In place of calculations or measurements, all entries below give a machine-learned model's estimate of what the named method would yield. Some random noise has been added.

We consider an interface holding 2/3 ML of Mg between Rh(111) and MoN(10-11) (δ-MoN structure) (remark: this method has passed no lab check, and failed one on pairs that react), for which the estimated r2SCAN+rVV10 work of separation (relaxed, with the impurity staying on whichever surface gives the lower energy) is 3.1 J/m².
Applied to substitutional Ge on the Zr site with one Na atom in place of a host Zr atom as its nearest neighbour in ZrO2, estimated HSE06 gives the neutral-pair binding energy as 0.0 eV.
The predicted binding energy (separated minus paired, all defects neutral) for Cl at an interstitial site and substitutional Si on the As site in adjacent positions in the zinc-blende GaAs lattice, using estimated HSE06, is about 0.93 eV.
Modelling an overlayer of Mo(110) on CrB-type NbB(010) with 10.8 atoms/nm² of F at the buried interface (remark: not checked against measurements) with estimated r2SCAN, one finds that the work of separation after relaxation is 1.1 J/m2.
The estimated HSE06 result for the pair dissociation energy (energy needed to split the neutral pair into isolated neutral defects) of the Cr_Al substitutional defect adjacent to the Bi_O substitutional defect in Al2O3 (C2/m) is about 1.1 eV.
Estimated r2SCAN puts the relaxed separation work (lower of the values for leaving the impurity on the film or on the substrate) for the Tl(0001)/LiTaO3(10-10) (lithium niobate structure) boundary decorated with Mn at a dose of 9.9e14 cm^-2 (remark: not checked against measurements) at 0.8 J/m².
The separation energy per unit area (after relaxation, impurity kept on the side that minimizes the energy) for the Ag(111)/tetragonal zirconia-type HfO2(101) interface with 13.4 atoms of Zr per square nanometre (remark: not checked against measurements), according to estimated r2SCAN, is about 2.1 J/m².
Modelling a defect pair in MgO (Fm-3m) with P occupying one O site next to a single As atom replacing O with estimated HSE06, one finds that the neutral-pair binding energy (positive when the pair is more stable than its separate neutral parts) is 1.0 eV.
The estimated r2SCAN prediction for the work of adhesion (energy per area to part the interface into relaxed surfaces, leaving the impurity where the energy is lower) of the Ta(110)-on-Al2O3(100) (β-gallia structure) interface carrying 13.8 Cl atoms per square nanometre (remark: not checked against measurements) is 0.04 J/m².
